According to ML-r2SCAN meta-GGA, monoclinic Pd1 Pt1 Y1 in C2/m has an rms electron group velocity at E_F of 5.97 ×10⁵ m/s. At the ML-r2SCAN meta-GGA level, cubic Hf4 Na1 S8 in F-43m shows an rms electron group velocity at E_F of 3.54 ×10⁵ m/s. At the ML-r2SCAN meta-GGA level, tetragonal Pt9 V2 W1 in P4/mmm shows an rms electron group velocity at E_F of 3.04 ×10⁵ m/s. At the ML-r2SCAN meta-GGA level, Sc2ZnS in Immm shows an rms electron group velocity at E_F of 3.98 ×10⁵ m/s.